{"compound": "Ni4Hg2BiAs", "space_group": "Amm2, #38", "method": "ML-DFT-r2SCAN", "energy of formation [eV/atom]": 0.00}
{"compound": "Ti3GeO7", "space_group": "P2_1/m, #11", "system": "(001) face, from the bulk band edges", "method": "ML-r²SCAN+U", "ionization energy [eV]": 6.17}
{"compound": "CdBe3Te4", "space_group": "I-42m", "system": "temperature: 300", "method": "ML-r²SCAN+rVV10", "mean lattice thermal conductivity with one isotope of each element at 300 K by the Boltzmann equation in r2SCAN [W/(m K)]": 11.5}
{"compound": "LAO", "space_group": "R-3c, #167", "system": "(11-20) face, from the bulk band edges", "method": "ML-DFT-HSE06", "ionization energy [eV]": 7.44}
{"compound": "VRh/CdTe(110) interface", "method": "ML-r²SCAN with HSE06 band edges", "remark": "this method failed a lab check", "electron barrier [eV]": 0.07}
{"compound": "Al0.625Ga0.375As0.9375P0.0625/In0.1875Al0.3125Ga0.5P on GaP(001)", "method": "ML-HSE06+SOC", "remark": "this method failed a lab check", "hole barrier from the first layer into the second [eV]": 0.41}
{"compound": "NiInGaF6", "space_group": "P312, #149", "system": "(2-1-12) face, from the bulk band edges", "method": "ML-DFT-HSE06", "ionization energy [eV]": 6.88}
{"compound": "CaSr2Ga2Al3", "space_group": "P6_3/mmc, #194", "method": "ML-DFT-r2SCAN", "bulk modulus [GPa]": 46.3}
{"compound": "Ba3Lu(BO3)3", "space_group": "R-3, #148", "method": "ML-DFT-r2SCAN", "remark": "without LO-TO splitting", "top optical phonon [cm-1]": 1302}
{"compound": "Hf4AsTe5", "space_group": "C2/m, #12", "system": "(100) face", "method": "ML-RPBE", "adsorption energy of H by RPBE [eV]": 0.44}
{"compound": "Tl3ZnBr5", "space_group": "I4/mcm, #140", "method": "ML-r²SCAN+rVV10", "mean electron mass [m_e]": 0.61}
{"compound": "ScV2Al4", "space_group": "I4/mmm", "method": "ML-DFT-r2SCAN", "energy of formation [eV/atom]": -0.43}
{"compound": "ScAuGa", "space_group": "Pnma", "method": "ML-DFT-r2SCAN", "phonon-limited resistivity at 300 K [μΩ cm]": 40.8}
{"compound": "RbLi3S2", "space_group": "C2/m", "method": "ML-DFT-r2SCAN", "hole mass [m_e]": 1.62}
{"compound": "I4_1/amd TiO2(112) grown on R-3 CaSnO3(10-14), fit 2", "method": "ML-r²SCAN+rVV10", "remark": "this method failed a lab check", "work of separation [J/m²]": 1.55}
{"compound": "Cu3Ca on amorphous HfO2", "method": "ML-DFT-r2SCAN", "remark": "a learned potential made the glass", "unrelaxed work of separation [J/m²]": 2.34}
{"compound": "WSi2N4 monolayer contacted by Pb(111)", "method": "ML-r²SCAN+rVV10 with HSE06 band edges", "remark": "this method failed a lab check", "electron barrier [eV]": 0.64}
{"compound": "CaAgGe", "space_group": "Pnma, #62", "method": "ML-DFT-r2SCAN", "energy of formation [eV/atom]": -0.51}
{"compound": "F-43m BeSe(110) deposited on F-43m InSb(110)", "method": "ML-r²SCAN+rVV10 with HSE06 band edges", "valence offset (film less substrate) [eV]": -1.52}
{"compound": "melt-quenched amorphous Ge24Si4As26S46 (at.%)", "method": "ML-r²SCAN with HSE06's shift", "remark": "a learned potential made the glass; this method failed a lab check", "predicted Tauc gap [eV]": 1.47}
{"compound": "ZrNi/AlN(0001) interface", "method": "ML-DFT-r2SCAN", "interface energy [J/m²]": 1.82}
{"compound": "monolayer HfS2 on Cu3Au(111)", "method": "ML-r²SCAN+rVV10", "unrelaxed work of separation [J/m²]": 0.80}
{"compound": "SrZr0.5Sn0.5O3–Ba0.5Ca0.5Hf0.25Ti0.75O3 heterointerface grown on LaScO3(001)", "method": "an ML model of a dielectric-dependent hybrid+SOC", "remark": "this method failed a lab check", "hole barrier from the first layer into the second [eV]": -0.75}
{"compound": "SrPdO2", "space_group": "C2/m, #12", "system": "T = 300 K", "method": "ML-DFT-r2SCAN", "isotopically pure lattice thermal conductivity [W/(m K)]": 13.5}
{"compound": "amorphous Hf86Al9Ta5 oxide", "method": "ML-r²SCAN+rVV10", "remark": "a learned potential made the glass", "Young's modulus [GPa]": 150}
{"compound": "Ti3MnAl6Ge2O18", "space_group": "P2", "method": "ML-r²SCAN+U", "remark": "without LO-TO splitting", "top optical phonon [cm-1]": 819}
{"compound": "BaSrFe4O8", "space_group": "Cmc2_1, #36", "system": "(100) face, from the bulk band edges", "method": "ML-r²SCAN+U", "ionization energy [eV]": 5.67}
{"compound": "CuGaF6", "space_group": "R-3, #148", "method": "ML-DFT-r2SCAN", "mean electron mass [m_e]": 17.7}
{"compound": "NiAuBi", "space_group": "F-43m", "method": "ML-DFT-r2SCAN", "energy of formation [eV/atom]": 0.09}
{"compound": "Ca3Si2As4", "space_group": "C2/c, #15", "system": "(001) face", "method": "ML-DFT-r2SCAN", "ionization energy [eV]": 4.57}
{"compound": "Ag2ZnSiS4", "space_group": "Pmn2_1, #31", "system": "S vacancy", "method": "ML-DFT-HSE06", "remark": "further charges may be stable", "transition level above valence band (0/-1) [eV]": 2.00}
{"compound": "P63/mmc Sr(10-10) on Cmcm Gd3NbO7(010)", "method": "ML-r²SCAN+rVV10 with HSE06 band edges", "remark": "this method failed a lab check; 4f levels left out", "electron barrier [eV]": 0.39}